Surrogate-model predictions

Task: estimate the ML-r²SCAN+rVV10 result for CuZn(110) on LaOCl(001) (matlockite structure) (remark: this method failed a lab check: a work of adhesion's change between two substrates).
Answer: work of separation (WoS) 0.4 J m-2

Task: estimate the ML-r²SCAN+rVV10 result for Fd-3m PrMg2 (111) deposited on Pnma HfSi (110).
Answer: work of interfacial separation 2.3 J m-2

Q: What does ML-r²SCAN+rVV10 give for P6_3/mmc Pm (0001) deposited on R-3m KLaS2 (0001) (remark: this method failed a lab check: work of separation)?
A: The work of interfacial separation is 0.4 J m-2.

Task: estimate the ML-r²SCAN+rVV10 result for I4/mcm Zr2Si(001) on P21/c ZrO2(11-1) (remark: this method failed a lab check: work of separation).
Answer: work of interfacial separation 2.5 J m-2